Estimated by a model fitted to DFT

P63/mmc C(0001) on Pm-3m HoHg(100) was studied in estimated r2SCAN+rVV10, where its work of separation equals 1.4 J/m².